Estimates, from a fitted model

For each compound: ML-estimated ΔH_f [eV/atom]; ML-estimated polycrystalline shear modulus [GPa]; ML-estimated Young's modulus E [GPa]; ML-estimated volume per atom [Å³ per atom]; ML-estimated linear coefficient of thermal expansion [ppm/K]
MgPt: -0.80 60 150 15.41 13.9
Cs₂AlCu₂I₃Cl₆: -1.37 6.9 18 32.4 28.1
CICl₇: -0.20 4.38 11 27.6 34.2
Gd₂O₁₁Ti₄: -3.48 74 190 11.83 8.6
Rb₅NbO₅: -2.11 12.3 33 22.0 23.9
AlH₂: 0.00 15.8 38 11.37 18.1
Cd3Ga2B3Rh3O15: -1.79 62 170 10.50 7.5
SnH₁₄SO₁₁: -1.16 11.6 29 9.13 27.3
Mn₅Ir₂: -0.25 96 240 13.53 11.9
RbBrO₂F₂: -1.16 8.0 20 18.51 52.2
HfSHg₂ (F-43m, cubic): -0.65 31.0 80 20.1 15.2
YB₃H₁₂: -0.22 9.9 25 10.85 20.9
TeH3NO3: -0.76 12.7 33 10.79 25.2
Nb3Ir8: -0.59 215 529 14.79 6.5
ZnFe₄SrO₈: -1.95 39.5 110 12.93 7.9
Gd₂CrO₂: -2.48 63 150 15.60 12.3
Hf₂B (Fd-3m, cubic): -0.55 96 240 16.04 7.0
Cu₂Bi: 0.07 31.8 90 17.13 19.2
Ba₃N₂: -0.67 13.7 36 27.6 16.0
Ti₄Sn (P6₃/mmc, hexagonal): -0.30 47.6 130 17.73 10.7
Nd₀.₂₈Sb₃.₇₂Cl₂O₅: -1.56 19.0 46 19.18 17.2
NaTi₂S₁₂As₃: -0.67 12.9 33 22.8 18.1
Li3Cd: -0.15 8.8 21 18.97 35.9
NbIn₁.₄Ag₀.₆: -0.07 59 160 19.54 11.0